Read every value below as a machine-learned estimate of what the stated method would give, not as a calculation or measurement. Some random noise has been added.

For a system consisting of interstitial Cr next to interstitial Nb in wurtzite ZnO (P63mc), the surrogate HSE06 pair binding energy (neutral defects, isolated defects minus complex) is 1.8 eV.
In this work, the interfacial work of separation for Nb-terminated aluminium diboride-structured NbB2(0001) coated with Al(111), with 0.67 ML of Cl at the boundary (remark: this method has passed no lab check, and failed one on pairs that react) at the surrogate r2SCAN+rVV10 level is 0.4 J/m².
The entry for Bi on N's site next to Sn on B's site in h-BN (P63/mmc) records the surrogate HSE06 binding energy of the complex for neutral defects (positive if bound) as 2.81 eV.
What does surrogate HSE06 give for the interstitial trapping energy of diamond cubic Si (Fd-3m) containing a single Mn interstitial attached to a dopant-vacancy complex of composition SbV (remark: all defects neutral)? 3.24 eV.
As for an extra N atom between lattice sites at the plane of contact between LuSi (CrB type) and SiGe(001) (remark: an idealized interface), the minimum segregation energy (interface minus semiconductor interior, at the most favourable site) with surrogate r2SCAN comes out at about -2.1 eV.
At the surrogate HSE06 level, the binding energy (positive if they attract) (between neutral defects) for Ag on Si's site next to Mo on Si's site in diamond cubic Si (Fd-3m) is 0.70 eV.
With exchange and correlation described by surrogate r2SCAN, the interface segregation energy (lowest-energy interface site minus semiconductor bulk site) for the Cu interstitial where Ba meets SiGe(110) (remark: an idealized interface) is about -1.24 eV.
According to surrogate HSE06, the E_bind (isolated defects minus complex) for neutral pair from neutral constituents for Fe substituting for Si next to Re substituting for Si in alpha-quartz SiO2 equals 2.4 eV.
What does surrogate HSE06 give for the binding energy (positive if they attract) (between neutral defects) of an O-site vacancy neighboring a Mn interstitial (V<sub>O</sub>–Mn<sub>i</sub>) in cubic Y<sub>2</sub>O<sub>3</sub> (No. 206)? about 2.0 eV.
With surrogate r2SCAN+rVV10, the film-substrate work of separation (including relaxation, with the impurity remaining on the surface where it is more stable) for a layer of Rh(111) on a substrate of lithium niobate-structured LiNbO3(11-20) with H at 2.4 atoms per nm² sandwiched between them (remark: this method failed a lab check: a work of adhesion's change between two substrates) is 1.1 J/m².
Turning to the Sc interstitial at the interface between LaSi and Ge(110) (remark: an idealized interface), the surrogate r2SCAN segregation energy (energy change on moving the dopant from inside the semiconductor to its most stable interface site) amounts to -2.7 eV.
Using surrogate HSE06, we find that the total vacancy-dopant binding energy for the Si3ZnV cluster in germanium (Ge) (remark: all defects neutral) is 1.27 eV.
In the case of the interface between Be(0001) and rutile-structured MgF2(101) containing 4.9 atoms of H per square nanometre (remark: this method failed a lab check: a work of adhesion's change between two substrates), the separation energy per unit area (after relaxation, impurity kept on the side that minimizes the energy) from surrogate r2SCAN+rVV10 is about 0.57 J/m².
The surrogate r2SCAN+rVV10 data give the film-substrate work of separation (including relaxation, with the impurity remaining on the surface where it is more stable) for Cu(001) in contact with α-MoB-structured MoB(112) across an interface containing Al at 0.62 monolayer coverage (remark: this method has passed no lab check, and failed one on pairs that react) as 3.5 J/m².
[surrogate r2SCAN] The relaxed interfacial work of separation for the Pt(001)/Hf-terminated orthorhombic perovskite-structured SrHfO3(010) boundary decorated with S at 13.5 atoms per nm² (remark: not checked against measurements) is 0.2 J/m².
At the surrogate HSE06 level, the binding energy (energy cost of separating the pair) for neutral defects for a substitutional Mo atom adjacent to a substitutional Cl atom in diamond cubic silicon is 1.7 eV.
